All results below come from a machine-learned surrogate that estimates what the named method would give; none is a calculation or measurement. Some random noise has been added.

Checked the estimated r2SCAN+rVV10 relaxed separation work (lower of the values for leaving the impurity on the film or on the substrate) for Ir (111) in contact with HfO$_2$ (101) (tetragonal zirconia type) across an interface containing F at a coverage of 0.57 ML (remark: this method failed a lab check: a work of adhesion's change between two substrates) and got 2.1 J m-2.
Note on the vacancy-dopant cluster Mg4V in diamond cubic Si (Fd-3m) with one S atom in an interstitial position attached: neutral-interstitial binding energy with estimated DFT-HSE06 is 4.9 eV.
Density functional theory with estimated DFT-r2SCAN puts the segregation energy (minimum dopant energy over interface sites minus its energy within the semiconductor) for an extra Zr atom between lattice sites at the SiGe (100) face beneath a layer of IrO$_2$ (remark: an idealized interface) at -2.60 eV.
For the Au (001)-on-FeB-type TiSi (110) interface carrying 12.6 atoms/nm² of N (remark: this method has passed no lab check, and failed one on pairs that react), the estimated r2SCAN+rVV10 work of separation after relaxation is about 1.52 J m-2.
